Machine-learning estimates, not calculations

ML-predicted r2SCAN+rVV10 predicts that ZrSiSe(001) (P4/nmm)/Ta$_3$Al$_2$C(100) (P4$_1$32) has a work of separation per unit area of 1.56 J/m2. ML-predicted r2SCAN+rVV10 predicts that Ba$_2$TiO$_4$(10$\bar{1}$) (P2$_1$/c)/Bi$_2$Sn$_2$O$_7$(110) (Fd$\bar{3}$m) has a work of separation per unit area of 1 J/m2. ML-predicted r2SCAN+rVV10 predicts that P63/mmc La(0001) on Fm-3m BaS(100) (remark: this method failed a lab check: work of separation) has a work of separation per unit area of 0.81 J/m2. ML-predicted r2SCAN+rVV10 gives Sr$_3$SnO(100) (Pm$\bar{3}$m)/Ta$_2$B(001) (I4/mcm) a work of separation per unit area of 1.92 J/m2. ML-predicted r2SCAN+rVV10 predicts that P63/mmc Tm(10-11) on Pm-3m PdCu3(110) has a work of separation per unit area of 3.74 J/m2. ML-predicted r2SCAN+rVV10 predicts that Rh(111) on NiSi(011) (MnP structure) (remark: this method has passed no lab check, and failed one on pairs that react) has an interface separation energy of 4.38 J/m2. ML-predicted r2SCAN+rVV10 predicts that Ag$_3$Sn(001) (Pmmn)/Hf(10$\bar{1}$1) (P6$_3$/mmc) has a work of separation per unit area of 2.95 J/m2. ML-predicted r2SCAN+rVV10 gives GaN(110) (F$\bar{4}$3m)/MgSb$_2$O$_6$(100) (P4$_2$/mnm) a work of separation per unit area of 3.47 J/m2. ML-predicted r2SCAN+rVV10 predicts that ThN(111) (Fm$\bar{3}$m)/NdHg(100) (Pm$\bar{3}$m) has a work of separation per unit area of 2.55 J/m2. ML-predicted r2SCAN+rVV10 predicts that Pm-3m Ti3AlN(100) on R-3m Bi(0001) has a work of separation per unit area of 1.06 J/m2. ML-predicted r2SCAN+rVV10 gives ScAl$_3$(110) (Pm$\bar{3}$m)/PbF$_2$(110) (Fm$\bar{3}$m) (remark: this method failed a lab check: work of separation) a work of separation per unit area of 1.65 J/m2. ML-predicted r2SCAN+rVV10 gives Im-3m Ta(110) on F-43m GaAs(111)B (remark: this method failed a lab check: work of separation) a work of separation per unit area of 3.12 J/m2. ML-predicted r2SCAN+rVV10 predicts that Ga(010) on Si-terminated Ti$_3$SiC$_2$(0001) (remark: this method has passed no lab check, and failed one on pairs that react) has an interface separation energy of 2.12 J/m2. ML-predicted r2SCAN+rVV10 predicts that W(100) (Im$\bar{3}$m)/GaAs(110) (F$\bar{4}$3m) (remark: this method failed a lab check: work of separation) has a work of separation per unit area of 3.01 J/m2. ML-predicted r2SCAN+rVV10 gives Au(111) on Ti-terminated Ti$_5$Si$_3$(0001) (remark: this method has passed no lab check, and failed one on pairs that react) an interface separation energy of 3.33 J/m2. ML-predicted r2SCAN+rVV10 gives K$_3$OI(100) (Pm$\bar{3}$m)/LiTa$_3$O$_8$(110) (C2/c) a work of separation per unit area of 0.86 J/m2.